Surrogate-model predictions

[estimated HSE06 hybrid DFT] 3C-SiC, Ag-Cl pair (Ag_Si–Cl_C) (remark: shallow levels aren't counted): (0/-) charge transition level above the VBM = 1.88 eV
[ML-predicted r2SCAN meta-GGA] Si, vacancy-assisted diffusion of substitutional Lu on Si sites, +3 charge state: migration barrier = 2.25 eV
[ML-predicted HSE06 hybrid DFT] hexagonal BN, Al-Li pair (Al_B–Li_i): E_bind (> 0 is attractive) for neutral defects = 1.7 eV
[estimated HSE06 hybrid DFT] HfZrO4 [Pc], Fe on Zr's site next to Y on Zr's site, an ordered alloy: E_bind (> 0 is attractive) for neutral defects = 0.6 eV
[ML-estimated HSE06 hybrid DFT] HfO2 [Pca21], Sr on Hf's site next to W on Hf's site: E_bind (> 0 is attractive) for Sr_Hf^2- + W_Hf^4- ⇌ (Sr_Hf–W_Hf)^6- = -0.87 eV
[estimated HSE06 hybrid DFT] HfSiO4 [I41/amd], Mo-Y pair (Mo_Hf–Y_Hf): E_bind (> 0 is attractive) for Mo_Hf^3- + Y_Hf^- ⇌ (Mo_Hf–Y_Hf)^4- = -0.95 eV
[ML-estimated HSE06 hybrid DFT] rutile SnO2 [P42/mnm], Cu-F pair (Cu_i–F_i) (remark: shallow levels aren't counted): (+/0) charge transition level below the CBM = 0.91 eV
[ML-HSE06 hybrid DFT] SiO2 [P3221], Ga interstitial migration, α-quartz, +3 charge state: migration barrier = 0.26 eV